The numbers that follow are not calculations or measurements: all are machine-learned estimates of what the specified method would give. Some random noise has been added.

The ML-estimated HSE06 result for the binding energy E_b for neutral pair from neutral constituents (isolated defects minus complex) of a vacancy of N next to Bi on B's site in BN (F-43m) is 7.74 eV.
For the binding energy (positive if they attract) (between neutral defects) for substitutional Cr paired with Fe at an interstitial site in silicon-I, the ML-estimated HSE06 value is 2.3 eV.
As for diamond-cubic germanium (Fd-3m) containing an interstitial aluminum atom attached to the vacancy-centred Zn3V cluster, the interstitial binding energy (relative to the existing neutral cluster and a distant neutral interstitial, positive if bound) with ML-estimated HSE06 comes out at 3.65 eV.
The ML-estimated HSE06 data give the binding energy of the complex (neutral pair from neutral constituents, energy released on pairing) for the Ag-Te pair (Ag_i–Te_As) in zinc-blende aluminum arsenide as 0.3 eV.
Property: relaxed adhesion energy (work per area to split the interface, minimized over which surface keeps the impurity); system: the Cu (111)-on-HfO2 (111) (baddeleyite type) interface carrying aluminum at a coverage of 0.33 ML (remark: this method failed a lab check: a work of adhesion's change between two substrates); ML-estimated r²SCAN+rVV10 value: 1.2 J/m².
The ML-estimated HSE06 value of the pair binding energy for neutral pair from neutral constituents (energy cost of separating the pair) for a Ga–B defect pair (Ga(Si)–B(i)) in zinc-blende Si0.5Ge0.5 (ordered alloy) is 1.3 eV.
When the Pb/Si (111) interface with a substitutional arsenic atom (remark: an idealized interface) is treated with ML-estimated r²SCAN, the segregation energy (minimum dopant energy over interface sites minus its energy within the semiconductor) is about -1.0 eV.
For the Ni_Si-Mo_Si complex in silicon (Si), we find the ML-estimated HSE06 binding energy (positive if they attract) (between neutral defects) to be 1.3 eV.
The ML-estimated r²SCAN result for the relaxed interfacial work of separation of Pt (001) on rock salt-structured MgO (110) with 2.0 atoms of carbon per square nanometre trapped beneath the film (remark: not checked against measurements) is 1.7 J/m².
